Machine-learning estimates, not calculations

With surrogate r²SCAN+rVV10, we obtain for TbAs(100) [Fm3̄m] grown on Sr₂Sn(001) [Pnma] (remark: this method failed a lab check: work of separation) a work of separation (WoS) of 0.9 J/m2.
Calculations on Cr₃C₂(001) [Pnma] grown on ZnSnP₂(100) [I4̄2d] with surrogate r²SCAN+rVV10 (remark: this method failed a lab check: work of separation) yield a work of separation (WoS) of 2.6 J/m2.
With surrogate r²SCAN+rVV10, we obtain for Po(100) [Pm3̄m] grown on HfSiO₄(110) [I4₁/amd] (remark: this method failed a lab check: work of separation) a work of separation (WoS) of 0.4 J/m2.
With surrogate r²SCAN+rVV10, we obtain for the interface between Ni(001) and zircon-type ZrSiO₄(101) (remark: this method failed a lab check: a work of adhesion's change between two substrates) an interfacial cleavage energy of 1.5 J/m2.
With surrogate r²SCAN+rVV10, we obtain for LaRh(010) [Cmcm] grown on YB₆(110) [Pm3̄m] a work of separation (WoS) of 3.1 J/m2.
Calculations on SrMg(111) [Pm3̄m] grown on ThOTe(001) [P4/nmm] with surrogate r²SCAN+rVV10 (remark: this method failed a lab check: work of separation) yield a work of separation (WoS) of 0.8 J/m2.
Calculations on Sc₃InN(110) [Pm3̄m] grown on Be(0001) [P6₃/mmc] with surrogate r²SCAN+rVV10 yield a work of separation (WoS) of 2.1 J/m2.
Calculations on Im-3m Na(110) on R3m BaTiO3(11-20) with surrogate r²SCAN+rVV10 (remark: this method failed a lab check: work of separation) yield a work of separation (WoS) of 1 J/m2.
Calculations on Co₂FeGa(100) [Fm3̄m] grown on RbSmSe₂(101̄4) [R3̄m] with surrogate r²SCAN+rVV10 (remark: this method failed a lab check: work of separation) yield a work of separation (WoS) of 1.4 J/m2.
With surrogate r²SCAN+rVV10, we obtain for Na(111) [Im3̄m] grown on AlN(101̄0) [P6₃mc] (remark: this method failed a lab check: work of separation) a work of separation (WoS) of 1.1 J/m2.
With surrogate r²SCAN+rVV10, we obtain for Fdd2 PdF4(100) on P63/m LaBr3(10-10) a work of separation (WoS) of 1 J/m2.
With surrogate r²SCAN+rVV10, we obtain for FePt(100) [P4/mmm] grown on CdSe(101̄0) [P6₃mc] (remark: this method failed a lab check: work of separation) a work of separation (WoS) of 1.4 J/m2.
With surrogate r²SCAN+rVV10, we obtain for CuAl₂(101) [I4/mcm] grown on SrMg₂Bi₂(101̄1) [P3̄m1] (remark: this method failed a lab check: work of separation) a work of separation (WoS) of 0.9 J/m2.
Calculations on WB(001) [I4₁/amd] grown on ScNi₂(100) [Fd3̄m] with surrogate r²SCAN+rVV10 yield a work of separation (WoS) of 4.5 J/m2.
With surrogate r²SCAN+rVV10, we obtain for ThNi₂(0001) [P6/mmm] grown on YSi₂(112̄0) [P6/mmm] a work of separation (WoS) of 3.8 J/m2.
Calculations on CuAlSe₂(103) [I4̄2d] grown on Ba₃P₂O₈(0001) [R3̄m] with surrogate r²SCAN+rVV10 yield a work of separation (WoS) of 0.4 J/m2.